Machine-learning estimates, not calculations

P6/mmm LaZn5(0001) on I4/mmm Ca4As2O(001) by ML-estimated r2SCAN+rVV10 (remark: this method failed a lab check: work of separation) -> work of separation 1.25 J m-2
P-3m1 MgAl2C2(10-11) on R-3m RbNdS2(10-11) by ML-estimated r2SCAN+rVV10 -> work of separation 0.48 J m-2